TiN(001)/HfGeO4(001) by ML-r2SCAN+rVV10 (remark: this method failed a lab check) -> Wad (capped at 2γ_metal) 1.07 J/m²
K(110) on BiOCl(001) (matlockite structure) by ML-r2SCAN+rVV10 (remark: this method failed a lab check) -> Wad (capped at 2γ_metal) 0.232 J/m²
Al(001) on W2C(101) (ζ-Fe2N structure) by ML-r2SCAN+rVV10 (remark: this method failed a lab check) -> Wad (capped at 2γ_metal) 2.33 J/m²
W(110) on B-ended W2B(001) (CuAl2 structure) by ML-r2SCAN+rVV10 (remark: this method failed a lab check) -> Wad (capped at 2γ_metal) 5.6 J/m²
AgMg(110) on SrO(001) (rock salt structure) by ML-r2SCAN+rVV10 (remark: this method failed a lab check) -> Wad (capped at 2γ_metal) 0.77 J/m²
Rh(001)/TaB(101) by ML-r2SCAN+rVV10 (remark: this method failed a lab check) -> Wad (capped at 2γ_metal) 5.3 J/m²
Bi(0001)/layered boron nitride-type BN(0001) by ML-r2SCAN+rVV10 (remark: this method failed a lab check) -> Wad (capped at 2γ_metal) 0.264 J/m²
CoAl(110)/NiSi2(110) by ML-r2SCAN+rVV10 (remark: this method failed a lab check) -> Wad (capped at 2γ_metal) 3.35 J/m²
Os(0001) on PtSi(011) (MnP structure) by ML-r2SCAN+rVV10 (remark: this method failed a lab check) -> Wad (capped at 2γ_metal) 3.48 J/m²
CuAu(101) on VN(001) (rock salt structure) by ML-r2SCAN+rVV10 (remark: this method failed a lab check) -> Wad (capped at 2γ_metal) 1.64 J/m²
Sb(0001)/HfSiO4(101) by ML-r2SCAN+rVV10 (remark: this method failed a lab check) -> Wad (capped at 2γ_metal) 0.425 J/m²
Ga(010)/Al-terminated Ti2AlN(0001) by ML-r2SCAN+rVV10 (remark: this method failed a lab check) -> Wad (capped at 2γ_metal) 2.04 J/m²
Li(110) on Ta2O5(110) (B-type pentoxide structure) by ML-r2SCAN+rVV10 (remark: this method failed a lab check) -> Wad (capped at 2γ_metal) 1.13 J/m²
Rh(111)/MgSiN2(100) by ML-r2SCAN+rVV10 (remark: this method failed a lab check) -> Wad (capped at 2γ_metal) 2.55 J/m²
Sb(0001) on WSi2(101) (molybdenum disilicide structure) by ML-r2SCAN+rVV10 (remark: this method failed a lab check) -> Wad (capped at 2γ_metal) 0.59 J/m²
Fe(110)/TiSi(210) by ML-r2SCAN+rVV10 (remark: this method failed a lab check) -> Wad (capped at 2γ_metal) 3.76 J/m²
Ni(001) on KTaO3(110) (cubic perovskite structure) by ML-r2SCAN+rVV10 (remark: this method failed a lab check) -> Wad (capped at 2γ_metal) 1.39 J/m²
TiN(001)/GaN(10−10) by ML-r2SCAN+rVV10 (remark: this method failed a lab check) -> Wad (capped at 2γ_metal) 1.38 J/m²
In(101)/KTaO3(110) by ML-r2SCAN+rVV10 (remark: this method failed a lab check) -> Wad (capped at 2γ_metal) 0.51 J/m²
Li(110)/CuAlO2(01−12) by ML-r2SCAN+rVV10 (remark: this method failed a lab check) -> Wad (capped at 2γ_metal) 1.12 J/m²
Pt3Sn(111)/Ti-terminated Ti2SnC(0001) by ML-r2SCAN+rVV10 (remark: this method failed a lab check) -> Wad (capped at 2γ_metal) 3.35 J/m²
La(111)/Pd2Si(11−21) by ML-r2SCAN+rVV10 (remark: this method failed a lab check) -> Wad (capped at 2γ_metal) 1.72 J/m²
Pd(001) on NbB(111) (CrB structure) by ML-r2SCAN+rVV10 (remark: this method failed a lab check) -> Wad (capped at 2γ_metal) 4.24 J/m²
Ba(110) on MgO(110) (rock salt structure) by ML-r2SCAN+rVV10 (remark: this method failed a lab check) -> Wad (capped at 2γ_metal) 0.84 J/m²
Sb(0001)/VN(110) by ML-r2SCAN+rVV10 (remark: this method failed a lab check) -> Wad (capped at 2γ_metal) 0.60 J/m²
TiN(001)/SrO-terminated SrTiO3(001) by ML-r2SCAN+rVV10 (remark: this method failed a lab check) -> Wad (capped at 2γ_metal) 0.86 J/m²
Ru(0001) on W-ended W2B(001) (CuAl2 structure) by ML-r2SCAN+rVV10 (remark: this method failed a lab check) -> Wad (capped at 2γ_metal) 6.3 J/m²
Pt(111)/N-terminated Ti3AlN(111) by ML-r2SCAN+rVV10 (remark: this method failed a lab check) -> Wad (capped at 2γ_metal) 3.95 J/m²
Ni(001)/Ti-terminated TiB2(0001) by ML-r2SCAN+rVV10 (remark: this method failed a lab check) -> Wad (capped at 2γ_metal) 5.8 J/m²
Au(111)/C-terminated Ti3AlC(001) by ML-r2SCAN+rVV10 (remark: this method failed a lab check) -> Wad (capped at 2γ_metal) 2.39 J/m²
Sc(0001)/V2O5(001) by ML-r2SCAN+rVV10 (remark: this method failed a lab check) -> Wad (capped at 2γ_metal) 2.75 J/m²
Hf(0001)/quartz-type GeO2(0001) by ML-r2SCAN+rVV10 (remark: this method failed a lab check) -> Wad (capped at 2γ_metal) 2.50 J/m²